crystal, space group, system, theory, remark, result
NaInSe₂, P4₁22, antisite In on the Se sublattice, ML-DD-RSH-CAM, further charges may be stable, transition level above valence band (0/-1) 2.11 eV
La₁₆Mg₃Al₃Fe₁₈, C2, -, ML-r²SCAN, -, bulk modulus 48.9 GPa
Cs₂PbCl₂F₄, I4/mmm, -, ML-r2SCAN+rVV10, -, electron effective mass 0.89 m_e
hexagonal boron nitride (0001) on monoclinic yttrium oxyorthogermanate (201̄), -, -, ML-r2SCAN+rVV10 with HSE06 band edges, -, valence offset (film less substrate) 1.13 eV
Ag₂In₂SeS₃, C2, -, "ML-HSE06, on the structure from r2SCAN", -, electronic permittivity in HSE06 6.20
MgRh/silicon(111) metal-semiconductor junction, -, -, ML-r2SCAN with HSE06 band edges, this method failed a lab check, electron barrier 0.58 eV
K6Ba7H12Br4Cl4, P-3m1, (10-14) surface, ML-r2SCAN+rVV10, -, ionization potential 4.42 eV
BeGe2F6, P21/c, -, ML-HSE06, -, electronic permittivity 2.27
cubic lithium telluride (110) on cubic titanium cobalt antimonide (100), -, -, ML-r2SCAN+rVV10 with HSE06 band edges, -, valence offset (film less substrate) -1.25 eV
GaAs0.9375Sb0.0625/Hg0.1875Zn0.4375Mg0.375Se on In0.25Ga0.75As(001), -, -, ML-HSE06+SOC, this method failed a lab check, hole barrier from the first layer into the second 1.07 eV
"amorphous zirconium boron oxynitride (B/(Zr+B) = 0.38, N/(N+O) = 0.35)", -, -, ML-r2SCAN+rVV10, a learned potential made the glass, formation energy -2.56 eV/atom
potassium niobate/YSc₀.₅In₀.₅O₃ grown on SrZr₀.₅Sn₀.₅O₃(001), -, -, an ML model of a dielectric-dependent hybrid+SOC, this method failed a lab check, electron barrier from the first layer into the second 3.08 eV
Sr2Ce3P3Ru4O8, P4/nmm, -, ML-r2SCAN+rVV10, -, formation energy -2.55 eV/atom
TlBP2S6, P21, -, ML-r2SCAN+rVV10, -, shear modulus 11.9 GPa
amorphous (Nb₂O₅)₀.₄₃₆(P₂O₅)₀.₃(TeO₂)₀.₁₈₂(Y₂O₃)₀.₀₈₂, -, -, ML-r²SCAN, a learned potential made the glass, static dielectric constant 15.2
tantalum nitride (101̄0) (P6̄m2) on a trigonal tantalum hemicarbide (0001) substrate, -, -, ML-r2SCAN+rVV10, this method failed a lab check, work of separation 4.37 J/m²